ML-r2SCAN meta-GGA gives Co with Rh in solid solution (550 K) a GB segregation free energy of -0.23 eV.
ML-r2SCAN meta-GGA gives Mo with Tl in solid solution (900 K) a GB segregation free energy of -1.31 eV.